# Learned estimates of DFT results for known or invented materials

ML-r²SCAN with hybrid band edges run on amorphous Al0.9Sc0.1O1.5 on Ge (remark: a learned potential made the glass; this method failed a lab check) finished: conduction-band offset ΔEc (Al0.9Sc0.1O1.5 relative to Ge) = 2.88 eV
ML-r²SCAN with hybrid band edges run on a-BeO0.61N0.26/GaN (remark: a learned potential made the glass; this method failed a lab check) finished: conduction-band offset ΔEc (Be1O0.61N0.26 relative to GaN) = 2.68 eV
ML-r²SCAN with hybrid band edges run on a-La0.9B0.1O1.09N0.27/4H-SiC (remark: a learned potential made the glass; this method failed a lab check) finished: conduction-band offset ΔEc (La0.9B0.1O1.09N0.27 relative to 4H-SiC) = -0.09 eV
ML-r²SCAN with hybrid band edges run on amorphous Al1O0.91N0.39 on 4H-SiC (remark: a learned potential made the glass; this method failed a lab check) finished: conduction-band offset ΔEc (Al1O0.91N0.39 relative to 4H-SiC) = 0.57 eV
ML-r²SCAN with hybrid band edges run on a-P0.7Si0.3O2.35/GaN (remark: a learned potential made the glass; this method failed a lab check) finished: conduction-band offset ΔEc (P0.7Si0.3O2.35 relative to GaN) = 4.69 eV
ML-r²SCAN with hybrid band edges run on amorphous SnO2 on Ge (remark: a learned potential made the glass; this method failed a lab check) finished: conduction-band offset ΔEc (SnO2 relative to Ge) = -0.76 eV
ML-r²SCAN with hybrid band edges run on a-Al0.9Sn0.1O1.13N0.28/4H-SiC (remark: a learned potential made the glass; this method failed a lab check) finished: conduction-band offset ΔEc (Al0.9Sn0.1O1.13N0.28 relative to 4H-SiC) = -0.20 eV
ML-r²SCAN with hybrid band edges, after melting in r²SCAN run on amorphous SnO2 on monolayer MoSe2 (remark: this method failed a lab check) finished: conduction-band offset ΔEc (SnO2 relative to MoSe2) = -1.81 eV
ML-r²SCAN with hybrid band edges run on a-Ge0.6Nb0.4O2.2/Si (remark: a learned potential made the glass; this method failed a lab check) finished: conduction-band offset ΔEc (Ge0.6Nb0.4O2.2 relative to Si) = 0.73 eV
ML-r²SCAN with hybrid band edges run on a-Ge0.9Ti0.1O2/SiGe3 (remark: a learned potential made the glass; this method failed a lab check) finished: conduction-band offset ΔEc (Ge0.9Ti0.1O2 relative to SiGe3) = 1.27 eV
ML-r²SCAN with hybrid band edges run on a-Zr0.9Al0.1O1.95/SiGe (remark: a learned potential made the glass; this method failed a lab check) finished: conduction-band offset ΔEc (Zr0.9Al0.1O1.95 relative to SiGe) = 1.57 eV
ML-r²SCAN with hybrid band edges run on a-Fe2O3/InGaP2 (remark: a learned potential made the glass; this method failed a lab check) finished: conduction-band offset ΔEc (Fe2O3 relative to InGaP2) = 0.91 eV
ML-r²SCAN with hybrid band edges run on a-Hf0.8Ba0.2O1.8/1L WSe2 (remark: a learned potential made the glass; this method failed a lab check) finished: conduction-band offset ΔEc (Hf0.8Ba0.2O1.8 relative to WSe2) = 2.30 eV
ML-r²SCAN with hybrid band edges run on a-GeO1.22N0.52/GaN (remark: a learned potential made the glass; this method failed a lab check) finished: conduction-band offset ΔEc (Ge1O1.22N0.52 relative to GaN) = 0.66 eV
ML-r²SCAN with hybrid band edges run on a-Al0.8In0.2O1.29N0.14/GaN (remark: a learned potential made the glass; this method failed a lab check) finished: conduction-band offset ΔEc (Al0.8In0.2O1.29N0.14 relative to GaN) = 0.66 eV
ML-r²SCAN with hybrid band edges run on a-Be0.7Al0.3O1.15/4H-SiC (remark: a learned potential made the glass; this method failed a lab check) finished: conduction-band offset ΔEc (Be0.7Al0.3O1.15 relative to 4H-SiC) = 1.65 eV
ML-r²SCAN with hybrid band edges run on a-Ta0.7Sr0.3O2.2/1L WSe2 (remark: a learned potential made the glass; this method failed a lab check) finished: conduction-band offset ΔEc (Ta0.7Sr0.3O2.2 relative to WSe2) = 1.24 eV
ML-r²SCAN with hybrid band edges run on amorphous Hf0.8Ga0.2O1.38N0.35 on GaN (remark: a learned potential made the glass; this method failed a lab check) finished: conduction-band offset ΔEc (Hf0.8Ga0.2O1.38N0.35 relative to GaN) = 1.31 eV
ML-r²SCAN with hybrid band edges run on a-Ti0.9Hf0.1O1.22N0.52/SiGe (remark: a learned potential made the glass; this method failed a lab check) finished: conduction-band offset ΔEc (Ti0.9Hf0.1O1.22N0.52 relative to SiGe) = 0.20 eV
ML-r²SCAN with hybrid band edges run on a-Zr0.9Si0.1O2/Ge (remark: a learned potential made the glass; this method failed a lab check) finished: conduction-band offset ΔEc (Zr0.9Si0.1O2 relative to Ge) = 2.26 eV
ML-r²SCAN with hybrid band edges run on amorphous Mg0.8Hf0.2O0.87N0.22 on monolayer WSe2 (remark: a learned potential made the glass; this method failed a lab check) finished: conduction-band offset ΔEc (Mg0.8Hf0.2O0.87N0.22 relative to WSe2) = 2.15 eV
ML-r²SCAN with hybrid band edges run on a-AlSmO3/GaAs (remark: a learned potential made the glass; this method failed a lab check; 4f levels left out) finished: conduction-band offset ΔEc (AlSmO3 relative to GaAs) = 2.09 eV
ML-r²SCAN with hybrid band edges run on a-Be0.7Si0.3O1.3/4H-SiC (remark: a learned potential made the glass; this method failed a lab check) finished: conduction-band offset ΔEc (Be0.7Si0.3O1.3 relative to 4H-SiC) = 2.29 eV
ML-r²SCAN with hybrid band edges run on amorphous Zr0.7Ga0.3O1.85 on SiGe3 (remark: a learned potential made the glass; this method failed a lab check) finished: conduction-band offset ΔEc (Zr0.7Ga0.3O1.85 relative to SiGe3) = 1.74 eV